Properties predicted by machine learning for real and hypothetical materials:

When Zr3Ra6S8O4 (I4/mmm, No. 139) is calculated with ML-r²SCANh, the static k value is 29.
We ran ML-r²SCAN+rVV10 on Fe2BaS4 (I422, No. 97) and found that its static k value is 11.
When TlNaF4 (I4_1/amd, No. 141) is calculated with ML-r²SCAN and r²SCAN+rVV10, the static k value is 9.
We ran ML-r²SCAN and r²SCAN+rVV10 on Rb2SeTe2 (Immm, No. 71) and found that its static k value is 11.
When MnPoO3 (P2/c) is calculated with ML-r²SCAN+U and HSE06, the static k value is 22.
When PbHgAgCsF8 (P-1, No. 2) is calculated with ML-DFT-r2SCAN, the static k value is 9.
We ran ML-DFT-r2SCAN on Mo2GaLiO8 (C2/c, No. 15) and found that its static k value is 14.
We ran ML-r²SCANh on Ga2BTa3O12 (P63/m) and found that its static k value is 13.
When CrKP2Se7 (P4_22_12, No. 94) is calculated with ML-r²SCAN and HSE06, the static k value is 9.
When Ga2Sr4O7 (P2_1/m, No. 11) is calculated with ML-DFT-r2SCAN, the static k value is 15.
We ran ML-DFT-r2SCAN on Ag3BiAl4O12 (Im-3) and found that its static k value is 23.
We ran ML-r²SCAN and HSE06 on Tc3Re2Cu3Cs4F33 (P2_1, No. 4) and found that its static k value is 5.9.
We ran ML-r²SCAN+U, with PBEsol+U's ε∞ on OsC4O4Cl2 (C2/c, No. 15) and found that its static k value is 4.3.
When Zn2I3Br (Pmm2, No. 25) is calculated with ML-HSEsol, the static k value is 6.3.
We ran ML-PBE0 on CaTiBi2O6 (R-3, No. 148) and found that its static k value is 58.
We ran ML-DFT-r2SCAN on La6CsPH2O13 (P-1, No. 2) and found that its static k value is 17.
We ran ML-DFT-r2SCAN on Na2AgInF6 (R3) and found that its static k value is 6.3.
When V2O5 (C2/m) is calculated with ML-DFT-r2SCAN, the static k value is 19.
We ran ML-DFT-r2SCAN on TmAl3C3 (P6_3/mmc, No. 194) and found that its static k value is 66.
When V2Zn3O8 (R-3m, No. 166) is calculated with ML-DFT-r2SCAN, the static k value is 15.
We ran ML-r²SCAN+U, with HSE06's ε∞ on La2MoO6 (C2/c) and found that its static k value is 18.
When In2Ba5Se6 (I-43m, No. 217) is calculated with ML-DFT-r2SCAN, the static k value is 15.
When GaRbCl4 (Pnma, No. 62) is calculated with ML-r²SCAN and r²SCAN+rVV10, the static k value is 5.3.
When Ga2Se5 (C2, No. 5) is calculated with ML-r²SCANh, the static k value is 13.
When C5H10N2O5 (C2/c, No. 15) is calculated with ML-PBE0, the static k value is 4.2.
When AlScBa2Se5 (Cmc2_1, No. 36) is calculated with ML-r²SCAN and r²SCAN+rVV10, the static k value is 13.
We ran ML-DFT-r2SCAN on cotunnite-type CaF2 and found that its static k value is 11.
We ran ML-DFT-r2SCAN on ZrBi12O20 (I23, No. 197) and found that its static k value is 49.
We ran ML-DFT-r2SCAN on BeSi24Ge10B2 (C2/m, No. 12) and found that its static k value is 13.
We ran ML-DFT-r2SCAN on CaHgTeIr2WO12 (P2_1, No. 4) and found that its static k value is 20.
We ran ML-r²SCAN and r²SCAN+rVV10 on BaLaAs2S6 (P21/c) and found that its static k value is 14.
We ran ML-r²SCAN+U and HSE06 on MnY2SbO7 (Imma, No. 74) and found that its static k value is 18.